Learned estimates of DFT results (not simulated directly).

Crystal & Space group & Functional & Remark & Result \\
\hline
In3VO6 & Ia-3 & ML-r2SCAN & - & shear modulus 66 GPa \\
K$_3$PO$_3$S & R3c & ML-r2SCAN & without LO-TO splitting & highest-frequency Γ mode without LO–TO splitting 1070 cm⁻¹ \\
amorphous As6Sb4Te90 & - & ML-r²SCAN+rVV10 & a learned potential made the glass & Young's modulus E 19.3 GPa \\
amorphous 44.9Al$_2$O$_3$-55.1ZnO (mol%) & - & ML-r²SCAN+rVV10 & a learned potential made the glass & E$_{form}$ -2.67 eV per atom \\